Machine-learning estimates, not calculations

At the ML-r2SCAN+rVV10 level, R-3c Zr3O(0001) on C2/c Nb2O5(100) (remark: this method failed a lab check: work of separation) shows an ideal work of separation of 4.91 J m-2. At the ML-r2SCAN+rVV10 level, In(101) (I4/mmm) with a Pt2Ge(10-10) (P-62m) overlayer shows an ideal work of separation of 2.31 J m-2. At the ML-r2SCAN+rVV10 level, RuO2(100) (P42/mnm) with a Hf5Si3(10-10) (P63/mcm) overlayer shows an ideal work of separation of 5.61 J m-2. According to ML-r2SCAN+rVV10, P-3m1 Co2AlSi2(0001) on I-42d CuPN2(100) (remark: this method failed a lab check: work of separation) has an ideal work of separation of 2.39 J m-2. At the ML-r2SCAN+rVV10 level, ZnSb(100) (Pbca) with a TiSi2(010) (Cmcm) overlayer (remark: this method failed a lab check: work of separation) shows an ideal work of separation of 1.62 J m-2. At the ML-r2SCAN+rVV10 level, FeSn(10-10) (P6/mmm) with a Ta4AlC3(0001) (P63/mmc) overlayer shows an ideal work of separation of 3.54 J m-2. According to ML-r2SCAN+rVV10, Al2O3(100) (C2/m) with a TaB(010) (Cmcm) overlayer (remark: this method failed a lab check: work of separation) has an ideal work of separation of 1.28 J m-2. According to ML-r2SCAN+rVV10, CrB4(001) (Pnnm) with a TaGe2(0001) (P6222) overlayer has an ideal work of separation of 3.53 J m-2. According to ML-r2SCAN+rVV10, Ca(001) on Al-ended Nb2AlC(0001) (211 MAX structure) (remark: this method has passed no lab check, and failed one on pairs that react) has an ideal work of separation of 1.77 J m-2. At the ML-r2SCAN+rVV10 level, SrMg2As2(0001) (P-3m1) with a Co(111) (Fm-3m) overlayer (remark: this method failed a lab check: work of separation) shows an ideal work of separation of 1.45 J m-2. At the ML-r2SCAN+rVV10 level, Ge2Sb2Te5(0001) (P-3m1) with a Mo(110) (Im-3m) overlayer (remark: this method failed a lab check: work of separation) shows an ideal work of separation of 2.17 J m-2. According to ML-r2SCAN+rVV10, La(111) deposited on fluorite-structured CoSi2(110) (remark: this method has passed no lab check, and failed one on pairs that react) has an ideal work of separation of 3.12 J m-2. At the ML-r2SCAN+rVV10 level, Fm-3m TbTe(100) on P63mc CdS(11-20) (remark: this method failed a lab check: work of separation) shows an ideal work of separation of 0.7 J m-2. At the ML-r2SCAN+rVV10 level, F-43m BeTe(100) on Pm-3m CsPbCl3(100) shows an ideal work of separation of 0.98 J m-2. At the ML-r2SCAN+rVV10 level, KZnF3(100) (Pm-3m) with a MoN(10-10) (P63mc) overlayer (remark: this method failed a lab check: work of separation) shows an ideal work of separation of 1.61 J m-2. According to ML-r2SCAN+rVV10, PbO(100) (Pbcm) with a Cu(100) (Fm-3m) overlayer (remark: this method failed a lab check: work of separation) has an ideal work of separation of 0.83 J m-2. At the ML-r2SCAN+rVV10 level, RbLuSe2(10-14) (R-3m) with a NdMg2(110) (Fd-3m) overlayer (remark: this method failed a lab check: work of separation) shows an ideal work of separation of 0.84 J m-2. According to ML-r2SCAN+rVV10, La(001) deposited on ζ-Fe2N-structured V2C(110) (remark: this method has passed no lab check, and failed one on pairs that react) has an ideal work of separation of 3.04 J m-2. According to ML-r2SCAN+rVV10, PdTe(10-10) (P63/mmc) with a HoTe(100) (Fm-3m) overlayer has an ideal work of separation of 1.09 J m-2. At the ML-r2SCAN+rVV10 level, Pm-3m BaNbO3(100) on P63/mmc Ta4AlC3(0001) shows an ideal work of separation of 2.61 J m-2. According to ML-r2SCAN+rVV10, Li3NbO4(100) (I-43m) with a Cr(100) (Im-3m) overlayer (remark: this method failed a lab check: work of separation) has an ideal work of separation of 2.19 J m-2. At the ML-r2SCAN+rVV10 level, P-3m1 SiTe2(01-11) on I4/mmm ZrH2(101) shows an ideal work of separation of 1.47 J m-2. According to ML-r2SCAN+rVV10, Zr(0001) on MoO3(100) (molybdite structure) (remark: this method failed a lab check: a work of adhesion's change between two substrates) has an ideal work of separation of 4.87 J m-2. According to ML-r2SCAN+rVV10, LaRh(001) (Cmcm) with an YSi2(11-20) (P6/mmm) overlayer has an ideal work of separation of 2.34 J m-2. At the ML-r2SCAN+rVV10 level, Pbcn V2C(110) on R-3m RbHoO2(10-14) (remark: this method failed a lab check: work of separation) shows an ideal work of separation of 1.89 J m-2. According to ML-r2SCAN+rVV10, Th2N2Te(102) (I4/mmm) with a Nb(110) (Im-3m) overlayer (remark: this method failed a lab check: work of separation) has an ideal work of separation of 1.66 J m-2. According to ML-r2SCAN+rVV10, Pm-3m VRh3(100) on Fm-3m Rh2P(110) has an ideal work of separation of 4.62 J m-2. At the ML-r2SCAN+rVV10 level, RbF(100) (Fm-3m) with a Rb2HgO2(001) (I4/mmm) overlayer shows an ideal work of separation of 0.44 J m-2. At the ML-r2SCAN+rVV10 level, Fm-3m Co2FeGa(100) on I-4 Cu2ZnSnSe4(100) (remark: this method failed a lab check: work of separation) shows an ideal work of separation of 2.36 J m-2. At the ML-r2SCAN+rVV10 level, C2/c ZrMo2O8(20-1) on Fm-3m Xe(111) shows an ideal work of separation of 0.15 J m-2. At the ML-r2SCAN+rVV10 level, HfN(100) (Fm-3m) with a MoSi2(110) (I4/mmm) overlayer shows an ideal work of separation of 2.62 J m-2. At the ML-r2SCAN+rVV10 level, CdSe(110) (F-43m) with a Fe(110) (Im-3m) overlayer (remark: this method failed a lab check: work of separation) shows an ideal work of separation of 1.68 J m-2.